Estimated by a model fitted to DFT

ML-predicted r²SCAN+rVV10 gives tetragonal Y2BiO2(103) on top of rhombohedral Ni3S2(01-12) a work of separation of 1.68 J/m². ML-predicted r²SCAN+rVV10 predicts that tetragonal NbAs(101) on top of monoclinic Pt5Se4(001) has a work of separation of 1.56 J/m².